Properties predicted by machine learning for real and hypothetical materials (not calculations).

ML-r2SCAN+rVV10 run on Ba3SbN (space group P6_3/mmc, No. 194) finished: phonon free energy F_ph(100 K) = 13.9 meV atom⁻¹
ML-DFT-r2SCAN run on LiBe4V3N8 (lithium beryllium vanadium nitride) (space group P-4, No. 81) finished: phonon free energy F_ph(100 K) = 97.4 meV atom⁻¹
ML-r2SCAN+U run on Be2PbTa2O8 (beryllium lead tantalum oxide) (space group C2/c, No. 15) finished: phonon free energy F_ph(100 K) = 75.9 meV atom⁻¹
ML-DFT-r2SCAN run on ZnBi6TeO13 (space group P3m1, No. 156) finished: phonon free energy F_ph(100 K) = 49.1 meV atom⁻¹
ML-DFT-r2SCAN run on Li3NbO3S (space group P21/m) finished: phonon free energy F_ph(100 K) = 64.6 meV atom⁻¹
ML-DFT-r2SCAN run on Mg5Se4S (space group R3m) finished: phonon free energy F_ph(100 K) = 33.4 meV atom⁻¹
ML-r2SCAN+rVV10 run on GeH6CNO7 (space group P2_1/m, No. 11) finished: phonon free energy F_ph(100 K) = 181.3 meV atom⁻¹
ML-DFT-r2SCAN run on Au2S3 (gold sulfide) (space group Pbcn, No. 60) finished: phonon free energy F_ph(100 K) = 32.9 meV atom⁻¹
ML-DFT-r2SCAN run on LaPt2Si2 (lanthanum platinum silicide) (space group I4/mmm, No. 139) finished: phonon free energy F_ph(100 K) = 25.9 meV atom⁻¹
ML-DFT-r2SCAN run on Fe3Pt intermetallic (space group Pm-3n, No. 223) finished: phonon free energy F_ph(100 K) = 30.4 meV atom⁻¹
ML-r2SCAN+rVV10 run on Al3InSb2As2 (space group Pna21) finished: phonon free energy F_ph(100 K) = 31.7 meV atom⁻¹
ML-r2SCAN+rVV10 run on Sr10Ca5Sn6P18 (strontium calcium tin phosphide) (space group I4/mmm, No. 139) finished: phonon free energy F_ph(100 K) = 27.8 meV atom⁻¹
ML-DFT-r2SCAN run on Ba3PtN (space group P21/m) finished: phonon free energy F_ph(100 K) = 10.0 meV atom⁻¹
ML-DFT-r2SCAN run on Tm4MgIn3Cu3Pt (space group R3m, No. 160) finished: phonon free energy F_ph(100 K) = 15.2 meV atom⁻¹
ML-r2SCAN+rVV10 run on Li2Se2O5 (space group P2_1/c, No. 14) finished: phonon free energy F_ph(100 K) = 68.2 meV atom⁻¹
ML-DFT-r2SCAN run on LiSiB (space group F-43m) finished: phonon free energy F_ph(100 K) = 82.3 meV atom⁻¹
ML-DFT-r2SCAN run on B16Ir3Os11W2 (space group C2/m, No. 12) finished: phonon free energy F_ph(100 K) = 65.4 meV atom⁻¹
ML-DFT-r2SCAN run on LiCaScO3 (lithium calcium scandium oxide) (space group P-1, No. 2) finished: phonon free energy F_ph(100 K) = 65.3 meV atom⁻¹
ML-DFT-r2SCAN run on Ag4PoO4 (space group P4_2/n, No. 86) finished: phonon free energy F_ph(100 K) = 34.4 meV atom⁻¹
ML-DFT-r2SCAN run on Ba2ZnS2F2 (space group P-4m2, No. 115) finished: phonon free energy F_ph(100 K) = 28.3 meV atom⁻¹
ML-DFT-r2SCAN run on RbGaH4 (rubidium gallium hydride) (space group Pnma, No. 62) finished: phonon free energy F_ph(100 K) = 125.2 meV atom⁻¹
ML-DFT-r2SCAN run on NaLiAlGaH8 (space group P-3m1, No. 164) finished: phonon free energy F_ph(100 K) = 147.4 meV atom⁻¹
ML-DFT-r2SCAN run on HfPd2Si2 (space group I4/mmm) finished: phonon free energy F_ph(100 K) = 33.2 meV atom⁻¹
ML-DFT-r2SCAN run on NdCrSe3 (neodymium chromium selenide) (space group Pnma, No. 62) finished: phonon free energy F_ph(100 K) = 23.7 meV atom⁻¹
ML-DFT-r2SCAN run on BaPbTeO6 (space group P312, No. 149) finished: phonon free energy F_ph(100 K) = 59.1 meV atom⁻¹
ML-r2SCAN+rVV10 run on Bi2InSe4Cl (space group C2/m, No. 12) finished: phonon free energy F_ph(100 K) = 13.8 meV atom⁻¹
ML-r2SCAN+U run on usovite-type Ba2CaCuCr2F14 finished: phonon free energy F_ph(100 K) = 47.5 meV atom⁻¹
ML-DFT-r2SCAN run on Na3VO3S (space group P2_1/m, No. 11) finished: phonon free energy F_ph(100 K) = 52.5 meV atom⁻¹
ML-DFT-r2SCAN run on CsGeB3O7 (space group Pna21) finished: phonon free energy F_ph(100 K) = 103.3 meV atom⁻¹
ML-DFT-r2SCAN run on Sr2Al17 intermetallic (space group P6_3/mmc, No. 194) finished: phonon free energy F_ph(100 K) = 34.3 meV atom⁻¹
ML-r2SCAN+rVV10 run on Cd5Te4Se (space group Imm2) finished: phonon free energy F_ph(100 K) = 8.5 meV atom⁻¹
ML-r2SCAN+rVV10 run on Cs2Rb3Br5 (cesium rubidium bromide) (space group C2/m, No. 12) finished: phonon free energy F_ph(100 K) = -1.6 meV atom⁻¹